Estimates for ideal, clean interfaces

film of CdTe(100) (F-43m) on Ca4Al6O13(100) (I-43m); surrogate r2SCAN+rVV10; ideal work of separation 0.68 J/m²
Pm-3m HfIr3(100) on P3121 Te(10-10); surrogate r2SCAN+rVV10 (remark: this method failed a lab check: work of separation); ideal work of separation 3.36 J/m²